Estimates, from a fitted model

Columns: ML-estimated elastic constant c44 [gigapascals]; ML-estimated mean atomic volume [Å³/atom]; ML-estimated energy of formation [eV/atom]; ML-estimated bulk modulus B [gigapascals]
Ne0.7Co0.3: 10 13.63 -0.75 15.0
Mo3Sb4.96Te2.04: 75 22.6 -0.19 106
V0.6Cr0.4: 43 13.03 -0.03 192
Cr0.46Ni0.54 (Pm-3n): 120 11.54 0.01 190
N3.12Pd0.88 (Pm-3n): 17 12.86 0.68 30.5
Sr5DyNbTl6O18: 48 14.67 -2.14 125
CsTaO3 (cesium tantalate): 35 17.42 -2.87 65
K4MnCd3F12: 20 15.85 -2.76 58
Ni3NF3: 55 10.53 -1.39 123
EuTi0.97Nb0.03O3: 110 11.98 -3.46 186
Ta2C0.276Ge0.644: 120 15.74 -0.44 231
Tl3FeP2O8: 21 15.07 -1.93 54
Mn2.65Sn1.35: 46 16.46 -0.08 63
Hf0.9Ag0.1: 61 21.9 -0.07 107
H4NbSi3: 23 13.01 -0.09 38.0
RhCu: 120 12.83 0.03 191
Mg0.0051Fe2.462Ni0.5079O4 (Fd-3m): 72 10.37 -1.65 192
CsSm3: 6.6 48.8 0.05 11.9
Dy2Zr2O7: 90 13.15 -3.83 169
Nb0.9Sc0.1TiV (Im-3m): 34 16.87 -0.03 132
Al4Mo3C6: 130 10.88 -0.22 209
AlCrNi2: 120 12.07 -0.27 163
Nb0.3Dy0.7: 23 26.7 0.00 56
InMo5Sb2: 80 17.55 -0.03 183